{"compound": "Ag2ZnGeTeS3", "space_group": "Cm", "system": "neutral Ge vacancy, Ge-rich", "method": "ML-DFT (r2SCAN)", "defect formation enthalpy ΔHf [eV]": 2.61}
{"compound": "Na₅Pr₄Ge₄O₁₆F", "space_group": "I-4", "system": "fluorine vacancy (VF)", "method": "ML-r2SCAN with HSE06 band edges", "remark": "further charges may be stable; 4f levels left out", "charge-state transition level (1+/0) referenced to the VBM [eV]": 4.68}
{"compound": "P", "space_group": "Cmcm", "system": "neutral single vacancy (VP), phosphorus chemical potential at its upper limit", "method": "ML-DFT (r2SCAN)", "defect formation enthalpy ΔHf [eV]": 1.44}
{"compound": "Ir(111) [Fm-3m] deposited on SmAlO₃(0001) [R-3c], lattice match 3", "method": "ML-r2SCAN+rVV10", "remark": "this method failed a lab check", "work per unit area to separate the interface into two free surfaces [J/m2]": 1.11}
{"compound": "intermetallic Ti₅Fe₄Sn", "space_group": "P4/mmm", "method": "ML-DFT (r2SCAN)", "predicted E_gap [eV]": 0.00}
{"compound": "Ba₂SrCa₃Mg₆Te₁₂", "space_group": "R-3m", "method": "ML-DFT (r2SCAN)", "valence-band hole effective mass [m_0]": 0.68}
{"compound": "LiAgGa2O4", "space_group": "P-3m1", "method": "ML-r2SCAN+rVV10", "valence-band hole effective mass [m_0]": 2.07}
{"compound": "intermetallic La₈Co₄Ag", "space_group": "C2/m", "system": "neutral lanthanum vacancy (VLa), lanthanum chemical potential at its upper limit", "method": "ML-DFT (r2SCAN)", "defect formation enthalpy ΔHf [eV]": 1.57}
{"compound": "Co(0001)/Mg₂SiO₄(100) stack", "method": "ML-r2SCAN+rVV10 with HSE06 band edges", "electron Schottky barrier [eV]": 3.48}
{"compound": "ZrO2", "space_group": "P21/c", "system": "Co on Zr's site, in the growth that favours it most", "method": "ML-r2SCAN with HSE06 band edges", "remark": "further charges may be stable", "midgap formation energy [eV]": 1.37}
{"compound": "amorphous (MgO)₀.₈₄(La₂O₃)₀.₁₀₅(TiO₂)₀.₀₅₅", "method": "ML-DFT (r2SCAN)", "remark": "a learned potential made the glass", "form. energy [eV atom⁻¹]": -2.96}
{"compound": "Ca₂NF", "space_group": "Fd-3m", "system": "substitutional oxygen on the nitrogen site (ON)", "method": "ML-DD-RSH-CAM", "remark": "further charges may be stable", "charge-state transition level (1+/0) referenced to the VBM [eV]": 3.36}
{"compound": "yttrium gallium nitride (Y₃GaN₂)", "space_group": "P6₃/mmc", "system": "(10-10) surface", "method": "ML-RPBE", "nitrogen adsorption energy calculated with the RPBE functional [eV]": -1.11}
{"compound": "magnesium nickel silicide (MgNi₃Si₆)", "space_group": "R-3m", "method": "ML-DFT (r2SCAN)", "predicted E_gap [eV]": 0.00}
{"compound": "RaFe₂(P₂O₇)₂", "space_group": "P-1", "method": "ML-hybrid DFT (HSE06)", "high-frequency relative permittivity": 2.97}
{"compound": "sodium scandium ruthenium oxide (Na₃Sc₃Ru₂O₁₂)", "space_group": "R-3m", "method": "ML-r2SCAN+U", "heat of formation [eV atom⁻¹]": -2.23}
{"compound": "Ge₀.₉₆₈₇₅Si₀.₀₃₁₂₅/Ga₀.₇₅In₀.₂₅P heterojunction, strained to ZnS₀.₃₇₅Te₀.₆₂₅ (110)", "method": "ML-HSE06 with spin–orbit coupling", "remark": "this method failed a lab check", "ΔEc (In₀.₂₅Ga₀.₇₅P relative to Si₀.₀₃₁₂₅Ge₀.₉₆₈₇₅) [eV]": 0.32}
{"compound": "BiOCl", "space_group": "P4/nmm", "method": "ML-r2SCAN+rVV10", "remark": "without LO-TO splitting", "highest Γ-point phonon frequency [cm⁻¹]": 495}
{"compound": "monolayer SnS2 on Pt(100)", "method": "ML-r2SCAN+rVV10", "work per unit area to rigidly separate the interface [J/m2]": 2.75}
{"compound": "amorphous Si₀.₇Ba₀.₂₃Sr₀.₀₇O₀.₃₆₄N₀.₈₉₁", "method": "ML-r2SCAN+rVV10", "remark": "a learned potential made the glass", "mass density ρm [g/cm^3]": 3.83}
{"compound": "cesium strontium fluoride (Cs₂SrF₄)", "space_group": "I-43d", "system": "(310) surface, from the bulk band edges", "method": "ML-DFT (r2SCAN)", "ionization potential [eV]": 6.44}
{"compound": "Fm-3m SnTe(100) on I4/mmm Ba4As2O(001)", "method": "ML-r2SCAN+rVV10 with HSE06 band edges", "ΔEv (SnTe relative to Ba₄As₂O) [eV]": 0.74}
{"compound": "Ga₀.₆₂₅In₀.₃₇₅N/GaN heterojunction, strained to GaN (0001)", "method": "ML-HSE06 with spin–orbit coupling", "remark": "this method failed a lab check", "ΔEc (GaN relative to In₀.₃₇₅Ga₀.₆₂₅N) [eV]": 0.95}
{"compound": "amorphous (Ta₂O₅)₀.₅₈₇(ZrO₂)₀.₄₁₃", "method": "ML-DFT (r2SCAN)", "remark": "a learned potential made the glass", "static relative permittivity": 19.9}